Au3 Ir1 Mo6 N2 [P2$_1$]
functional: ML-r²SCAN
estimated band gap E$_g$: 0.0 eV

HoBe13 [Fm-3c]
functional: ML-r²SCAN
remark: 4f levels left out
estimated band gap E$_g$: 0.0 eV

Ti4Al3Zn4Cu3Pd4 [Cmcm]
functional: ML-r²SCAN
estimated band gap E$_g$: 0.0 eV

Fe3 K1 O9 Si2 [P6$_3$mc]
functional: ML-r²SCAN
estimated band gap E$_g$: 1.4 eV

Cu7 Pd2 Sr3 [R-3m]
functional: ML-r²SCAN
estimated band gap E$_g$: 0.0 eV

La3LuO6 [P1]
functional: ML-r²SCAN+rVV10
estimated band gap E$_g$: 4.1 eV

Ga3 Sb3 Zr10 [P-62m]
functional: ML-r²SCAN
estimated band gap E$_g$: 0.0 eV

In4 La1 Pd1 [Pmma]
functional: ML-r²SCAN
estimated band gap E$_g$: 0.0 eV